C14H12Cl2Te2 (space group No. 15) was studied in ML-r²SCAN+rVV10 (remark: without LO-TO splitting), where its highest zone-center phonon equals 3136 cm⁻¹.

Fe(110) on ZrO2(001) (baddeleyite structure) was studied in ML-r²SCAN+rVV10 with HSE06 band edges, where its electron barrier equals 1.22 eV.